Q: What does an ML model of a learned potential give for amorphous Si56Sc44 oxide?
A: The mass density is 2.84 g/cc.